Source of all values: a machine-learned model estimating the named method's output, not calculations or measurements. Some random noise has been added.

For Se substituting for N adjacent to one C atom in an interstitial position in GaN (P63mc), the estimated HSE06 pair binding energy (energy of the isolated neutral defects minus that of the neutral pair) is about 1.3 eV.
The defect-pair binding energy (all species neutral, positive for attraction) obtained with estimated HSE06 for the nearest-neighbour pair of an extra Co atom between lattice sites and the Cl_i defect in silicon is 0.4 eV.
Entry for the nearest-neighbour configuration of a single N atom replacing C and a single Cl interstitial in diamond: estimated HSE06 pair binding energy (energy of the isolated neutral defects minus that of the neutral pair) = about 7.0 eV.
The estimated HSE06 data give the binding energy (cost of moving the two defects far apart, all species neutral) for substitutional Fe on the Si site paired with interstitial C at nearest-neighbour distance in SiGe (F-43m) as 2.1 eV.
The binding energy (cost of moving the two defects far apart, all species neutral) obtained with estimated HSE06 for substitutional Cl on the Si site directly beside the Mn-on-Si substitution in silicon is 1.9 eV.
The value we adopt for the estimated HSE06 incremental binding energy (separate cluster and interstitial minus the combined complex, all neutral) of the defect in Si made by adding an extra Zr atom between lattice sites to a monovacancy with two B substituted in its first shell is 4.5 eV.
Method: estimated r2SCAN; property: interface segregation energy; structure: an interface between amorphous Al0.6Si0.4O1.7 and Si(001) containing the Cl_i defect (remark: an idealized interface; a learned potential made the glass); value: about -1.73 eV.
In this work, the association energy (energy released on pairing, with all species neutral) for germanium containing one Li atom in an interstitial position and the Si-on-Ge substitution as nearest neighbours at the estimated HSE06 level is 0.2 eV.
